This document contains no calculations or measurements, only machine-learned estimates of what each named method would give. Some random noise has been added.

Property: association energy for neutral pair from neutral constituents (isolated defects minus complex); system: an Ag_{Zn}-Co_{i} pair in cubic zinc telluride; surrogate DFT-HSE06 value: 2.0 eV.
For reference, the surrogate DFT-r2SCAN interfacial dopant segregation energy for N at a site normally held by Ge at the boundary between Ge (100) and a film of La (remark: an idealized interface) is -4.8 eV.
Evaluating the attachment energy (one extra neutral interstitial joining a neutral cluster, positive if bound) for the Zn3V cluster in Ge with Cl at an interstitial site attached with surrogate DFT-HSE06 gives 4.30 eV.
In the surrogate DFT-r2SCAN description of the C-on-Ge substitution at the Gd3Si5/Ge (111) interface (remark: an idealized interface), the interfacial segregation energy is -0.8 eV.
Going by surrogate DFT-r2SCAN, the dopant segregation energy (best interface site relative to the semiconductor interior, negative if the interface is preferred) for an extra Na atom between lattice sites at the plane of contact between amorphous Ta0.9Nb0.1O2.5 and Si (100) (remark: an idealized interface; a learned potential made the glass) should be -3.03 eV.
In surrogate DFT-r2SCAN, the interfacial segregation energy associated with the Al-on-Si substitution at the Si (100) face beneath a layer of TaS2 (remark: an idealized interface) is -1.7 eV.
Going by surrogate DFT-HSE06, the association energy (neutral defects, positive = bound) for the O_Si–Nb_i center in zinc-blende Si0.5Ge0.5 (chemically ordered alloy) should be about 2.2 eV.
As for an extra Mo atom between lattice sites attached to a vacancy with one Se on neighbouring lattice sites in germanium, the neutral-interstitial binding energy with surrogate DFT-HSE06 comes out at about 2.75 eV.
Next is the Li interstitial at the plane of contact between CoSi and Si (111) (remark: an idealized interface), where surrogate DFT-r2SCAN puts the best-site segregation energy (interface minus semiconductor interior) at -1.11 eV.
We consider a single Al interstitial at the plane of contact between Hf and Si (110) (remark: an idealized interface), for which the surrogate DFT-r2SCAN interface segregation energy is about -2.8 eV.
System: Au (111)/O-terminated PtCoO2 (0001) with O at 0.86 monolayer coverage between film and substrate (remark: this method has passed no lab check, and failed one on pairs that react); functional: surrogate r2SCAN+rVV10; separation energy per unit area (after relaxation, impurity kept on the side that minimizes the energy): 0.5 J m⁻².
